The following values are all machine-learning estimates of the named functional's results, rather than calculations or measurements. Some random noise has been added.

Note on one F atom in an interstitial position in the interfacial region of Li/Si(111) (remark: an idealized interface): interface segregation energy (referenced to the dopant inside the semiconductor, negative if the best interface site attracts it) with ML-predicted r2SCAN is -4.2 eV.
In the case of the N-on-Si substitution at the interface that Si(110) forms with Nb3Ga2 (remark: an idealized interface), the energy of segregation (dopant at the optimal interface site minus dopant in the semiconductor) from ML-predicted r2SCAN is about -1.8 eV.
Checked the ML-predicted r2SCAN interface segregation energy (lowest-energy interface site minus semiconductor bulk site) for the Te-on-Si substitution in the interfacial region of La (fcc)/Si(001) (remark: an idealized interface) and got -3.1 eV.
In ML-predicted r2SCAN, the segregation energy (dopant energy at the best interface site minus that inside the semiconductor) associated with an interstitial C atom placed at the FeB4 (relaxed from COD 1512396)-on-Si(110) interface (remark: an idealized interface) is -1.5 eV.
Modelling V5Si3 (relaxed from COD 1539602) on SiGe(001) with Mn at an interstitial site at the interface (remark: an idealized interface) with ML-predicted r2SCAN, one finds that the segregation energy per atom (most stable interface position minus a position inside the semiconductor) is -3.1 eV.
The short answer is that the ML-predicted r2SCAN segregation energy (dopant energy at the best interface site minus that inside the semiconductor) for the O_i defect at the boundary between Si(001) and a film of Hf5Ga3 (relaxed from COD 1523286) (remark: an idealized interface) is about -0.92 eV.
Within the ML-predicted r2SCAN approximation, the interface segregation energy for the As-on-Si substitution where ZrC meets Si(110) (remark: an idealized interface) takes the value about -1.2 eV.
Based on ML-predicted r2SCAN, the best-site segregation energy for the YCu2/Si(111) interface with the Se-on-Si substitution (remark: an idealized interface) is estimated at -2.88 eV.
If ML-predicted r2SCAN is used for the VN/Si(110) heterointerface hosting the Ga-on-Si substitution (remark: an idealized interface), the resulting segregation energy (energy change on moving the dopant from inside the semiconductor to its most stable interface site) is -0.34 eV.
Going by ML-predicted r2SCAN, the interfacial segregation energy (energy at the preferred interface site, taking the semiconductor interior as zero) for an extra vanadium atom between lattice sites at the junction of Nb3In and Si(111) (remark: an idealized interface) should be -2.8 eV.
Here the interface segregation energy (referenced to the dopant inside the semiconductor, negative if the best interface site attracts it) for Ti at an interstitial site at the interface between In and Si(111) (remark: an idealized interface) is given by ML-predicted r2SCAN as -0.1 eV.
The predicted segregation energy for the NiSi/Ge(001) interface with In occupying one Ge site (remark: an idealized interface), using ML-predicted r2SCAN, is -1.3 eV.
Entry for the Hf_i defect placed at the YRh2-on-Si(001) interface (remark: an idealized interface): ML-predicted r2SCAN bulk-to-interface segregation energy = about -2.5 eV.
The interfacial dopant segregation energy that ML-predicted r2SCAN assigns to an interface between amorphous Lu0.8Ti0.2O1.6 and Si(001) containing a single Na interstitial (remark: an idealized interface; a learned potential made the glass) is -2.5 eV.
With ML-predicted r2SCAN, the interfacial segregation energy for substitutional P at the Ge(001) face beneath a layer of amorphous La0.6Al0.4O1.5 (remark: an idealized interface; a learned potential made the glass) is -1.9 eV.
The bulk-to-interface segregation energy obtained with ML-predicted r2SCAN for the Zn_Ge substitutional defect where Sb meets Ge(001) (remark: an idealized interface) is -1.8 eV.
Here the interfacial segregation energy for B on the Si sublattice at the plane of contact between Co (hcp) and Si(001) (remark: an idealized interface) is given by ML-predicted r2SCAN as -1.4 eV.
